Approximate values: calculated results with some random noise added.

Note that the approximate r2SCAN+rVV10 with HSE06 band edges hole barrier from the lower sheet into the upper for SnS on MoSSe (remark: this method failed a lab check: barrier for holes) is -0.46 eV.
For the MgI₂/SnS₂ vdW heterojunction (remark: this method failed a lab check: barrier for holes), the approximate r2SCAN+rVV10 with HSE06 band edges hole barrier from the lower sheet into the upper is about -0.8 eV.
For the MoTeS/WSeTe vdW heterojunction (remark: unreliable, as it has next to no gap; this method failed a lab check: barrier for holes), we find the approximate r2SCAN+rVV10 with HSE06 band edges hole barrier from the lower sheet into the upper to be about 1.6 eV.
Method: approximate r2SCAN+rVV10 with HSE06 band edges; property: hole barrier from the lower sheet into the upper; structure: the PbFI/WSi₂N₄ vdW heterojunction (remark: this method failed a lab check: barrier for holes); value: 0.7 eV.
Approximate r2SCAN+rVV10 with HSE06 band edges predicts the hole barrier from the lower sheet into the upper for the MoTe₂/PtO₂ vdW heterojunction (remark: this method failed a lab check: barrier for holes) to be about -2.7 eV.
Property: hole barrier from the lower sheet into the upper; system: MoSe2 on GaS (remark: this method failed a lab check: barrier for holes); approximate r2SCAN+rVV10 with HSE06 band edges value: about -1.8 eV.
For the WSeS/Mo₀.₅W₀.₅S₂ vdW heterojunction (remark: this method failed a lab check: barrier for holes), the hole barrier from the lower sheet into the upper at the approximate r2SCAN+rVV10 with HSE06 band edges level of theory is -0.37 eV.
